Predictions of a model fitted to DFT for known or invented materials (not simulated directly).

We ran ML-r²SCANh on Na3LiAs4N8 in C2 and found that its static k value is 9.
When Li2Na2B2O5 in Cmcm, no. 63 is calculated with ML-r2SCAN, the static k value is 6.4.
We ran ML-r²SCAN+U and HSE06 on Rb2KFeF6 (rubidium potassium iron fluoride) in Fm-3m, no. 225 and found that its static k value is 8.
When Zn2MnHf2O8 in C2/c is calculated with ML-r²SCAN+U, with HSE06's ε∞, the static k value is 17.
When BaO2 in Pnma is calculated with ML-r2SCAN, the static k value is 15.
When Sr6CaSnB6O18 in R-3, no. 148 is calculated with ML-r2SCAN, the static k value is 11.
When K2GeTeS2 in Imm2, no. 44 is calculated with ML-r²SCAN and r²SCAN+rVV10, the static k value is 8.
When Na2Nb4O19Se4 in P-62c, no. 190 is calculated with ML-r2SCAN, the static k value is 29.
We ran ML-r2SCAN on NdSeF in P4/nmm, no. 129 and found that its static k value is 16.
We ran ML-r2SCAN on Al2Mg6K2Si3S19 in C2/c, no. 15 and found that its static k value is 9.
When palladium disulfide (PdS2) in Pnma, no. 62 is calculated with ML-r2SCAN, the static k value is 16.
When AuAsS4 in P-1, no. 2 is calculated with ML-r²SCAN and r²SCAN+rVV10, the static k value is 7.
When RbMg(CO3)F in P-62m is calculated with ML-r2SCAN, the static k value is 6.1.
We ran ML-r2SCAN on Sn8Hf3Zr5O24 (tin hafnium zirconium oxide) in Pm-3m, no. 221 and found that its static k value is 62.
We ran ML-r²SCAN+U and HSE06 on Rb6PuO6 (rubidium plutonium oxide) in R-3, no. 148 and found that its static k value is 9.
We ran ML-r2SCAN on Li4K6Ge5O15 in Cmc21, no. 36 and found that its static k value is 8.
When Sn3Na2ON2 in Cm, no. 8 is calculated with ML-HSE06, the static k value is 12.
When CdAg2SiTe4 in I-4, no. 82 is calculated with ML-r²SCAN+rVV10, the static k value is 11.
We ran ML-r2SCAN on Zn2InGaO5 (zinc indium gallium oxide) in Cm, no. 8 and found that its static k value is 10.
When ScPS3 in Pnma is calculated with ML-r²SCAN and r²SCAN+rVV10, the static k value is 11.
When SrCrVO5 in C2/c is calculated with ML-r²SCAN+U and HSE06, the static k value is 17.
When Cu2RbICl2 in P21/m, no. 11 is calculated with ML-r²SCAN and r²SCAN+rVV10, the static k value is 6.3.
We ran ML-r2SCAN on Cs2VO3 (cesium vanadium oxide) in Cmcm, no. 63 and found that its static k value is 10.
We ran ML-r2SCAN on Sc4TeS5 in C2/m, no. 12 and found that its static k value is 20.
When W2Ni2BeBa3O12 in Pc, no. 7 is calculated with ML-r²SCAN and HSE06, the static k value is 18.
We ran ML-r²SCAN+rVV10 on K4SeF2 in Im-3m, no. 229 and found that its static k value is 7.
We ran ML-r²SCAN and HSE06 on Cs4VS5 (cesium vanadium sulfide) in C2/m, no. 12 and found that its static k value is 7.
We ran ML-PBEsol on TbCuO2 (terbium copper oxide) in R-3m, no. 166 and found that its static k value is 11.
We ran ML-r2SCAN on NaHgF3 in P1 and found that its static k value is 8.
We ran ML-r²SCAN and r²SCAN+rVV10 on V7Ca4Cs28PoSe31 in Cc, no. 9 and found that its static k value is 8.
We ran ML-r²SCAN+U and HSE06 on Ge2MoOs2Se4O4 in C2 and found that its static k value is 15.
When Sc2CF2 in P-3m1 is calculated with ML-r²SCAN and r²SCAN+rVV10, the static k value is 26.